Machine-learning estimates (not simulated directly)

We ran ML-r2SCAN+rVV10 on amorphous Sn44Zn43Mg13 oxide (remark: a learned potential made the glass) and found that its E-modulus is 118 GPa.

When Ir5Al4Si in R-3m is calculated with ML-r2SCAN, the plasma energy is 4.7 eV.

When Tb2ZnTe4 in Fd-3m is calculated with ML-HSE06 (remark: 4f levels left out), the estimated E_gap is 0.3 eV.

We ran ML-r2SCAN on the (001) Zr3As4 surface in P4/nmm, tetragonal and found that its WF is 5.0 eV.

We ran ML-r2SCAN+rVV10 with HSE06 band edges on a Co(0001)/LiF(001) (rock salt type) stack and found that its electron barrier height is 6.4 eV.

We ran an ML model of a learned potential on a-Mg–Si–Ti–O–N (22.5 at.% Mg, 17.6 at.% Si, 4 at.% Ti, 36.3 at.% O and 19.6 at.% N) and found that its mass density (ρ) is 2.9 g/cc.

We ran ML-r2SCAN on the (100) SrPtS3 surface in Imma, orthorhombic (from the bulk band edges) and found that its ionization energy is 5.5 eV.

We ran ML-r2SCAN on CaGe4Bi4O15 in P-1, triclinic and found that its ε∞ (r2SCAN) is 4.2.

When Y2ScZn3 in P4/mmm is calculated with ML-r2SCAN, the bulk modulus K is 70 GPa.

When the β-Al0.75Y0.25GaO3/β-Ga2O3 heterojunction grown on β-Al0.5Ga1.5O3(001) is calculated with an ML model of a dielectric-dependent hybrid + SOC (remark: this method failed a lab check), the Ev(β-Al0.75Y0.25GaO3) - Ev(β-Ga2O3) is -0.1 eV.

We ran ML-r2SCAN on the (101) SrMg10Pd2 surface in Fmmm, orthorhombic and found that its specific surface energy is 0.8 J/m^2.

When amorphous Si93Al7 oxynitride with 15% N is calculated with ML-r2SCAN (remark: a learned potential made the glass), the formation energy per atom (ΔEf) is -2.6 eV/atom.

We ran an ML model of the study of a defect (r2SCAN+rVV10, against HSE06's band edges) on Sb on Ge's site in Ge4SeTe3 in P-1 (remark: further charges may be stable) and found that its ΔEf of the defect at midgap under optimal growth conditions for its formation is 0.6 eV.

We ran ML-r2SCAN+U on Mn2MoO6 in P42/mnm, tetragonal and found that its estimated E_gap is 0.0 eV.

We ran ML-r2SCAN+rVV10 on Lu2Hf5Sc3In5S25 in P2/c, monoclinic and found that its ΔEf is -1.6 eV/atom.

When the (112) surface of V6Cr5Al in Immm is calculated with ML-r2SCAN, the WF is 4.5 eV.

We ran ML-r2SCAN on TaNiHf amorphous alloy (atomic ratio Ta:Ni:Hf = 56:28:16) (remark: a learned potential made the glass; the modulus is about 15% above a fully relaxed glass's) and found that its E-modulus is 125 GPa.

When Pt3Pb on GaAs(110) is calculated with ML-r2SCAN, the interface energy is -0.3 J/m^2.

When tetragonal CsAgO(110) on a tetragonal Ga2AsP(100) [zincblende (110)] substrate is calculated with ML-r2SCAN+rVV10 with HSE06 band edges, the Ev(CsAgO) - Ev(Ga2AsP) is -0.2 eV.

When Zr6FeAl2 on AlP(110) is calculated with ML-r2SCAN, the interface energy is 0.1 J/m^2.

When a fluorine-site vacancy in BaHfF6 (barium hexafluorohafnate) in Cmme, orthorhombic is calculated with ML-r2SCAN with HSE06 band edges (remark: further charges may be stable), the charge-state transition level (1+/0) referenced to the VBM is 8.0 eV.

When ordered Ba2.5Ca0.5Zn2 in P4/mmm, tetragonal is calculated with ML-r2SCAN, the modulus of rigidity (G) is 13 GPa.

We ran ML-r2SCAN on the (01-11) TiZnCoSn surface in P-3m1, trigonal and found that its specific surface energy is 1.3 J/m^2.

When P3121 Te(10-10) on Fd-3m ZnGa2O4(100) is calculated with ML-r2SCAN+rVV10 (remark: this method failed a lab check), the work of separation is 0.6 J/m^2.